ML estimates for real and hypothetical materials (not simulated directly):

Sr4MnF10 (space group P21) was studied in ML-r2SCAN+U and HSE06, where its optical permittivity ε_opt equals 2.14.